compound	space group	functional	estimated band gap E_g [eV]
Mg2ZnN2	#164	ML-r²SCAN	1.20
ordered CdTe0.5Se0.5	#160	ML-r2SCANh	1.15
Y2Sc4Sn3O2	#139	ML-r²SCAN	0.00
Ti8Al7Ag14GeBi2	P4mm	ML-r²SCAN	0.00